Values estimated by a neural network for real and hypothetical materials.

[ML-r²SCAN] BaNbAl2Ge2Au3 [R3m, no. 160]: max. plasma freq. = 2.89 eV
[ML-r²SCAN] HfCu2Al3 [Cmmm]: ε″ (interband, 1.5 eV) = 21.0
[ML-r²SCAN] Ca6InBi [Amm2]: optical absorption per unit volume of a small spherical particle in water between 700 and 1350 nm = 6.49 μm²/μm³
[ML-r²SCAN] MnCo2Al8 [Cmmm, no. 65]: E(lowest non-FM order) − E(FM) = -12 meV per magnetic atom
[ML-r²SCAN] CaKSeF [P4/nmm]: calculated density = 3.09 g/cm^3
[ML-r²SCAN] TaNb15 [Cmmm]: ε″ (interband, 2 eV) = 16.6
[ML-r²SCAN] Pr3In3CuAu2 [P-62m, no. 189]: bandwidth of hyperbolic dispersion = 0.000 eV
[ML-r²SCAN] ZrNi9Al2 [Cm, no. 8]: elastic stiffness constant C44 = 100.5 GPa
[ML-r²SCAN] C3Al7 [Im-3m, no. 229]: crystal binding energy relative to isolated atoms = 4.84 eV atom⁻¹
[ML-r2SCAN+U shifted to the HSE06 gap] Cr6Cd5Ni5Cl2O24 [P6_3, no. 173]: refractive index at 589 nm (E ⊥ c) = 2.20
[ML-r2SCAN+U] Co2Ti3W(AsO4)6 [R3, no. 146]: separation of the two highest valence bands in the VBM spin channel = 0.091 eV
[ML-r²SCAN] RhGe [P6_3/mmc, no. 194], neutral vacant rhodium site, Rh-rich growth conditions: ΔM_tot = 0.00 Bohr magnetons
[ML-r²SCAN] LaNiCu11 [C2/m, no. 12]: optical reflectivity R at 550 nm = 60.5 %
[ML-r2SCANh] NaLi6SbO6 [R-3m, no. 166]: predicted fundamental gap including spin–orbit effects = 4.95 eV
[ML-r2SCAN+rVV10 with HSE06 band edges] cubic PbTiO3(110) on a trigonal SiO2(01-11) substrate: conduction band offset ΔE_c (positive if lower in the substrate) = -3.38 eV
[ML-r²SCAN] C4H10CdN6OS2 [P2/c, no. 13], (0 1 0)-oriented surface: predicted E_g(surface) = 3.93 eV
[ML-r2SCAN shifted to the HSE06 gap] Rb8Li7Ge8HO24 [P2_12_12_1, no. 19]: index of refraction at 589 nm = 1.64
[ML-r2SCAN shifted to the HSE06 gap] ordered Ca1.5Sr0.5SiO4 [P-3m1, no. 164]: refractive index at 589 nm for light polarized along c = 1.72
[ML-r²SCAN] RhGeTa4 [I4_1md, no. 109]: ε″ (interband, 0.75 eV) = 54
[ML-r²SCAN] ZrNiB4 [Pbam]: elastic modulus = 398 GPa
[ML-r2SCAN+rVV10] δ-NbN(100) with a PtSn2(110) overlayer: ΔΦ (film relative to the substrate) = 1.35 eV
[ML-r²SCAN] BaMgZr12Sc2Nb2 [P-3m1, no. 164]: bulk modulus under hydrostatic loading = 68 GPa
[ML-r²SCAN] Ca2InSnGe4Pd2 [C2/m]: rms Fermi velocity ⟨v_F²⟩^(1/2) = 6.30 ×10⁵ m/s
[ML-r2SCAN+rVV10] Ca2PuSi4Te8 [R-3, no. 148]: heat of formation with spin-orbit effects included = -0.74 eV atom⁻¹
[ML-r2SCAN+rVV10] In2SnTe [I-42d]: predicted volume deformation potential of the minimum direct band gap = -5.19 eV
[ML-r²SCAN] BaSrNb2O7 [Cmc21]: energy separation between the two highest valence bands = 0.002 eV
[ML-r²SCAN] VTePd2Se2 [Pm, no. 6]: magnitude of the spin polarization at the Fermi level = 3.6 %
[ML-r²SCAN] Hf5Si2Te2 [Cmce]: optical absorption per unit volume of a small spherical particle in water between 400 and 700 nm = 15.3 μm²/μm³
[ML-r²SCAN] Nb9Pt4Ge [I4/mcm]: density of states at the Fermi energy = 0.84 per eV per atom
[ML-r2SCAN+rVV10] SmSbP [P4/nmm]: dip reflectance = 34.2 %
[ML-r2SCAN+U] Na2RhOF4 [C2/c]: dE_g/dP = -7 meV/GPa
[ML-r²SCAN] Ce5Nb [Cmmm]: saturation magnetisation μ_0M_s = 0.051 T